Approximate values from a learned model (not simulated directly)

ML-r2SCAN+rVV10 run on bilayer VReTe4 (remark: this method failed a lab check) finished: reversible work of separation per unit interface area = 0.346 J m-2
ML-r2SCAN+rVV10 run on BiMoS₄ in bilayer form (remark: this method failed a lab check) finished: reversible work of separation per unit interface area = 0.321 J m-2
ML-r2SCAN+rVV10 run on WSSe in bilayer form (remark: this method failed a lab check) finished: reversible work of separation per unit interface area = 0.353 J m-2
ML-r2SCAN+rVV10 run on Ni₂PTe₂ in bilayer form (remark: this method failed a lab check) finished: reversible work of separation per unit interface area = 0.361 J m-2